| formula | symmetry | system | method | remark | result |
|---|---|---|---|---|---|
| CdScBiO4 | R-3m | - | ML-r²SCAN | without LO-TO splitting | maximum zone-center phonon frequency (no LO-TO splitting) 597 cm-1 |
| yttrium orthovanadate | I4$_1$/a, No. 88 | - | ML-r²SCAN | without LO-TO splitting | maximum zone-center phonon frequency (no LO-TO splitting) 863 cm-1 |
| Zn2Cr6Ga3Mo5W4 | Pmm2 | - | ML-r²SCAN | - | shear modulus μ 113 GPa |
| Sr$_5$Y$_2$O$_8$ | Cmcm, No. 63 | $\mathrm{La_{Sr}}$ center, growth conditions giving the lowest defect formation energy | ML-r²SCAN with HSE06 band edges | further charges may be stable | formation energy with the Fermi level at midgap -1.6 eV |
| Bi$_{32}$O$_9$N$_{27}$ | P31m, No. 157 | (10$\bar{1}$0) face | ML-r²SCAN | - | surface formation energy 0.5 J/m2 |
| amorphous Ge$_{0.27}$Te$_{0.08}$Se$_{0.65}$ | - | - | ML-r²SCAN | a learned potential made the glass | static dielectric constant 9 |
| La$_2$BeGa$_2$O$_7$ | Pbcm, No. 57 | - | ML-B3LYP | - | optical dielectric constant 3.7 |
| monolayer SnO on Cu(100) | - | - | ML-r²SCAN+rVV10 | - | unrelaxed work of separation W$_{sep}$ 1.2 J/m2 |
| Rb$_2$PaF$_7$ (001) on monoclinic zirconia (11$\bar{1}$) | - | - | ML-r²SCAN+rVV10 with HSE06 band edges | - | valence band discontinuity ΔE$_v$ (positive if higher in Rb$_2$PaF$_7$) -2.7 eV |
| copper indium sulfide | Pna2$_1$, No. 33 | Cu vacancy hopping, ion charge: 2, path: the easiest | ML-r²SCAN+rVV10 on a learned potential's paths | - | activation barrier for hopping 1.1 eV |
| Ag2ZnSiS4 | P1 | - | ML-HSE | - | optical dielectric constant 5.5 |
| Sr$_2$ScSbO$_6$ | P2$_1$/c, No. 14 | - | ML-GW (G₀W₀@r²SCAN) | - | estimated band gap 6.5 eV |
| Re3Cr on amorphous HfO2 | - | - | ML-r²SCAN | a learned potential made the glass; this method failed a lab check | metal gate effective work function 4.0 eV |
| AgMg$_2$AlS$_4$ | I$\bar{4}$2m, No. 121 | paired Ag-on-Al and Al-on-Ag antisites, charge: 0 | ML-r²SCAN+rVV10 | - | site-exchange energy for two neighboring atoms 2.1 eV |
| BaSrAuN | Cmcm | - | ML-r²SCAN+rVV10 | - | estimated band gap 0.0 eV |
| gallium arsenide (110) with an YPd$_3$ overlayer | - | - | ML-r²SCAN | - | interfacial energy γ 0.3 J/m2 |
| C$_{12}$H$_{18}$Co$_3$N$_4$O$_{18}$ | P$\bar{1}$, No. 2 | - | ML-r²SCAN+U+rVV10 | - | ΔE$_f$ -0.8 eV atom⁻¹ |
| W$_3$Mo$_2$Pt | P4/mmm, No. 123 | - | ML-r²SCAN | - | B$_0$ 298 GPa |
| Sc4In2N | Cmmm | - | ML-r²SCAN | - | estimated band gap 0.0 eV |
| Ti$_7$Hf$_3$O$_8$ | Pm, No. 6 | (203) face | ML-GGA-PBEsol | - | surface formation energy 1.8 J/m2 |
| In$_{0.4375}$Al$_{0.5625}$As$_{0.25}$P$_{0.75}$/MgS$_{1-x}$Se$_x$ (x = 0.375) interface (substrate: AlAs(001)) | - | - | ML-HSE06+SOC | this method failed a lab check | conduction band discontinuity ΔE$_c$ (positive if higher in MgS$_{0.625}$Se$_{0.375}$) 0.2 eV |
| Hf$_3$Al | P4/mbm, No. 127 | (210) face | ML-r²SCAN | - | adsorption energy of CO calculated with the r²SCAN functional -3.3 eV |
| Ga$_2$SbSe$_4$ | P4/nnc, No. 126 | $\mathrm{I_{Se}}$ center, growth conditions giving the lowest defect formation energy | ML-r²SCAN+rVV10 with HSE06 band edges | further charges may be stable | formation energy with the Fermi level at midgap 1.4 eV |
| Al$_2$CS | Pna2$_1$, No. 33 | - | ML-r²SCANh | - | estimated band gap 3.7 eV |
| Tl$_2$NiF$_4$ | I4/mmm, No. 139 | - | ML-r²SCAN, without spin-orbit coupling, averaged at 300 K | - | mean hole effective mass m$_h$* 2.7 mₑ |
| BaPd$_2$S$_3$ | P2$_1$/m, No. 11 | - | ML-HSE06, on the structure from r²SCAN+rVV10 | - | HSE06 electronic dielectric constant 7.8 |
| Ge$_3$Se$_2$S | C2/m, No. 12 | - | ML-HSE | - | estimated band gap 0.1 eV |
| Sr$_2$Sn$_6$Te$_7$Se | Pbca, No. 61 | - | ML-HSE | - | estimated band gap 0.9 eV |
| Ba0.5Sr0.5Zr0.25Hf0.75O3/Ba0.5Ca0.5SnO3 on LaScO3(001) | - | - | an ML model of a dielectric-dependent hybrid+SOC | this method failed a lab check | valence band discontinuity ΔE$_v$ (positive if higher in Ba$_{0.5}$Sr$_{0.5}$Zr$_{0.25}$Hf$_{0.75}$O$_3$) 0.2 eV |
| amorphous Sn49Al35Mo16 oxide | - | - | ML-r²SCAN+rVV10 | a learned potential made the glass | ρ 5.5 g cm⁻³ |
| InAlAs$_2$ (001) with a hafnium monosilicide overlayer | - | - | ML-r²SCAN | - | interfacial energy γ 0.9 J/m2 |
| C$_{16}$H$_{13}$NO$_4$ | P$\bar{1}$, No. 2 | - | ML-DD-RSH-CAM with spin-orbit coupling | - | estimated band gap 4.5 eV |